Estimates, from a fitted model

Columns: ML-estimated Debye temperature [K]; ML-estimated energy of formation [eV/atom]; ML-estimated atomic volume [Å³]; ML-estimated bulk modulus K [GPa]; ML-estimated total thermal conductivity [W/(cm K)]
Be5Ho | 639 -0.20 11.6 100 0.39
LaBiTeSeO | 187 -1.7 26 53 0.011
Sr5As3 | 229 -1.2 32 40 0.013
Ir1.8Cr0.2S3 | 330 -0.52 16.4 150 0.08
La21In6Sb2 | 171 -0.53 33 40 0.056
TbPd2Ge2 | 277 -0.8 18.0 120 0.22
Ni2Nb4Se8 | 259 -0.9 19.0 80 0.016
TbPt8Si3 | 253 -0.8 15.7 220 0.11